Machine-learning estimates, not calculations

surrogate HSE06 hybrid DFT run on HfO₂ (Pca2₁, #29), substitutional tantalum on the hafnium site complexed with substitutional indium on the hafnium site finished: E_bind ((In_Hf–Ta_Hf)²⁻ from In_Hf⁻ + Ta_Hf⁻, positive means attraction) = -0.1 eV